ML estimates.

With ML-HSE06, we obtain for a native O interstitial (O_i) in strontium selenite (Cmc2_1, no. 36) (remark: further charges may be stable) a (1+/0) thermodynamic transition level above the valence band edge of 0.75 eV.
With ML-HSE06, we obtain for a native S interstitial (S_i) in MgBe3S4 (P-43m, no. 215) (remark: further charges may be stable) a (1+/0) thermodynamic transition level above the valence band edge of 0.68 eV.
Calculations on a native Ra interstitial (Ra_i) in RaBi2O4 (C2/m, no. 12) with ML-r2SCAN+rVV10 with HSE06 band edges (remark: further charges may be stable) yield a (1+/0) thermodynamic transition level above the valence band edge of 3.55 eV.
With ML-r2SCAN with HSE06 band edges, we obtain for a native O interstitial (O_i) in Ba2AgGaO4 (P4/mmm, no. 123) (remark: further charges may be stable) a (1+/0) thermodynamic transition level above the valence band edge of 0.25 eV.
Calculations on a vacancy on the F sublattice (VF) in K2NaScF6 (Fm-3m, no. 225) with ML-DD-RSH-CAM (remark: further charges may be stable) yield a (1+/0) thermodynamic transition level above the valence band edge of 8.97 eV.
Calculations on Cr on Mg's site in MgCd3Te4 (Amm2) with ML-HSE06 (remark: further charges may be stable) yield a (1+/0) thermodynamic transition level above the valence band edge of 0.13 eV.
With ML-HSE06, we obtain for a Te dopant on a P site (TeP) in zinc diphosphide (P4_32_12, no. 96) (remark: further charges may be stable) a (1+/0) thermodynamic transition level above the valence band edge of 1.70 eV.
Calculations on Er on Ga's site in Sr2GaNbO6 (I4/m) with ML-r2SCAN with HSE06 band edges (remark: further charges may be stable; 4f levels left out) yield a (1+/0) thermodynamic transition level above the valence band edge of 0.63 eV.
With ML-DD-RSH-CAM, we obtain for Gd on the Ca site (GdCa) in CaGd2ZrO6 (R3, no. 146) (remark: further charges may be stable) a (1+/0) thermodynamic transition level above the valence band edge of 6.43 eV.
Calculations on Al on the P site (AlP) in Ca3Al2P4 (C2/c, no. 15) with ML-r2SCAN with HSE06 band edges (remark: further charges may be stable) yield a (1+/0) thermodynamic transition level above the valence band edge of 0.60 eV.
With ML-HSE06, we obtain for a vacancy on the Ag sublattice (VAg) in AgSb5O13 (Cmcm, no. 63) (remark: further charges may be stable) a (1+/0) thermodynamic transition level above the valence band edge of 0.16 eV.
With ML-r2SCAN with HSE06 band edges, we obtain for Mg on Cu's site in Cu2YFeO4 (P-3m1) (remark: further charges may be stable) a (1+/0) thermodynamic transition level above the valence band edge of 1.73 eV.
Calculations on a F dopant on an O site (FO) in Sr2Zr7O16 (R-3, no. 148) with ML-r2SCAN with HSE06 band edges (remark: further charges may be stable) yield a (1+/0) thermodynamic transition level above the valence band edge of 5.01 eV.
With ML-HSE06, we obtain for a Gd dopant on an Ag site (GdAg) in BaAgScSe3 (P2_1/m, no. 11) (remark: further charges may be stable; 4f levels left out) a (1+/0) thermodynamic transition level above the valence band edge of 1.40 eV.
Calculations on S on the Zn site (SZn) in ordered Mg0.75Zn0.25S (P-43m, no. 215) with ML-r2SCAN+rVV10 with HSE06 band edges (remark: further charges may be stable) yield a (1+/0) thermodynamic transition level above the valence band edge of 1.01 eV.
With ML-HSE06, we obtain for an As dopant on an O site (AsO) in Ba2Mg(BO3)2 (R-3m, no. 166) (remark: further charges may be stable) a (1+/0) thermodynamic transition level above the valence band edge of 2.10 eV.